Surrogate-model predictions

* beta-Si3N4 (P63/m), P on Si's site next to Se on N's site: estimated HSE06 association energy for P_Si(-1) + Se_N(-1) → P_Si–Se_N(-2) 2.44 eV